Read every value below as a machine-learned estimate of what the stated method would give, not as a calculation or measurement. Some random noise has been added.

Property: neutral complex binding energy; system: a single Sr atom replacing In and the F interstitial on neighbouring sites in In2O3; ML-estimated HSE06 value: 0.6 eV.
The ML-estimated HSE06 result for the trapping energy (energy released when the neutral cluster binds one more neutral interstitial) of a vacant site bordered by four Mg in substitutional positions in Si (Fd-3m) with the C interstitial attached is about 2.06 eV.
System: a single vanadium interstitial located at the Si(001)/amorphous Y0.8Al0.2O1.5 boundary (remark: an idealized interface; a learned potential made the glass); functional: ML-estimated r2SCAN; segregation energy (final minus initial energy as the dopant leaves the semiconductor interior for the best interface site): about 0.3 eV.
The value we adopt for the ML-estimated HSE06 binding energy (energy released when two neutral defects form a neutral pair) of a defect pair in rutile TiO2 with interstitial Al next to interstitial vanadium is -0.4 eV.
Q: What is the ML-estimated HSE06 interstitial binding energy (relative to the existing neutral cluster and a distant neutral interstitial, positive if bound) for interstitial Na trapped by a cluster of four B substituted next to a vacancy in Si (Fd-3m)? A: 3.4 eV.
System: interstitial Ta added to a complex of one vacancy and four Sn on adjoining lattice sites in Ge (Fd-3m); functional: ML-estimated HSE06; neutral-interstitial binding energy: about 2.5 eV.
